Compound & Space group & System & Functional & Result \\
\hline
Hf3LaH4 & R-3m, rhombohedral & - & ML-r²SCAN & net magnetic moment 0.001 μB/atom \\
Fm-3m Ag(111) on Fm-3m BaO(100) & - & - & ML-r2SCAN+rVV10 & shortest distance across 2.83 Å \\
EuBa2AsO6 & P21/c, monoclinic & - & ML-r²SCAN & minimum lattice thermal conductivity 1.07 W/(m K) \\
Pt2SrB & P6222, hexagonal & (10-11) surface & ML-r²SCAN & tensile surface stress averaged over directions 1.05 N/m \\